ML-DFT-r2SCAN predicts that AgCdGaTe3 (Cm) has an estimated band gap of 0.33 eV.

ML-DFT-r2SCAN gives AlVN2 (Pnma) an estimated band gap of 0.00 eV.